Machine-learning estimates, not calculations

rutile O₂Sn (#136), Wᵢ diffusion, q=+1; ML-estimated DFT (r2SCAN); migration barrier 1.2 eV
HfO₂ (#29), N dopant on an O site adjacent to Cu at an interstitial site; surrogate hybrid DFT (HSE06) (remark: shallow levels aren't counted); (3−/4−) CTL above the VBM 6.04 eV
O₄SiZr (#141), Sr dopant on a Si site adjacent to Cu at an interstitial site; ML-estimated hybrid DFT (HSE06); E_bind for Sr_Si²⁻ + Cuᵢ⁰ → (Sr_Si–Cuᵢ)²⁻ (> 0 is attractive) 0.63 eV
cubic GaSb, Sc dopant on a Ga site adjacent to an Y dopant on a Ga site; ML-estimated hybrid DFT (HSE06); E_bind for Sc_Ga⁰ + Y_Ga⁰ → (Sc_Ga–Y_Ga)⁰ (> 0 is attractive) -0.01 eV
α-quartz O₂Si, Be dopant on a Si site adjacent to a Sc dopant on a Si site; ML-hybrid DFT (HSE06) (remark: shallow levels aren't counted); (2−/3−) CTL above the VBM 4.81 eV
beta-Ga₂O₃, Hf dopant on a Ga site adjacent to a P dopant on a Ga site; ML-estimated hybrid DFT (HSE06); E_bind for neutral defects (> 0 is attractive) 0.36 eV
cubic SZn, Sc dopant on a Zn site adjacent to N at an interstitial site; surrogate hybrid DFT (HSE06) (remark: shallow levels aren't counted); (+/0) CTL below the CBM 2.61 eV
Cu₂O (#224), Cl dopant on an O site adjacent to a Si dopant on a Cu site; ML-hybrid DFT (HSE06); E_bind for Cl_O⁻ + Si_Cu⁺ → (Cl_O–Si_Cu)⁰ (> 0 is attractive) 0.8 eV
hexagonal GaN, Re dopant on a Ga site adjacent to a Si dopant on a N site; ML-estimated hybrid DFT (HSE06); E_bind for neutral defects (> 0 is attractive) 2.49 eV
diamond-cubic Ge (Fd-3m), Bi on Ge's site next to interstitial O; ML-predicted hybrid DFT (HSE06); E_bind for E_F at midgap (> 0 is attractive) 0.01 eV
rutile GeO2 (P42/mnm), Sn on Ge's site next to a vacancy of O; ML-hybrid DFT (HSE06); E_bind for neutral defects (> 0 is attractive) 0.87 eV
α-OSn, Fe dopant on a Sn site adjacent to F at an interstitial site; ML-estimated hybrid DFT (HSE06); E_bind for Fe_Sn⁰ + Fᵢ⁻ → (Fe_Sn–Fᵢ)⁻ (> 0 is attractive) 0.24 eV